Compound & Space group & Functional & Remark & Result \\
\hline
Al0.9375Ga0.0625As/In0.25Ga0.75As0.0625P0.9375 on In0.125Al0.875As(001) & - & ML-HSE06 + spin-orbit coupling & this method failed a lab check & valence band lineup (Al₀.₉₃₇₅Ga₀.₀₆₂₅As measured from In₀.₂₅Ga₀.₇₅As₀.₀₆₂₅P₀.₉₃₇₅) -0.22 eV \\
C3H7O2N & P-1 & ML-HSE06, on the structure from r2SCAN+U & - & optical dielectric constant 2.34 \\